Surrogate-model predictions

{"formula": "monoclinic HfO2", "sg": "P21/c", "case": "nearest-neighbour configuration of Te on the O sublattice and the O vacancy", "xc": "ML-predicted HSE06", "remark": "shallow levels aren't counted", "location of ε(+6/+4) above the valence band edge [eV]": 0.67}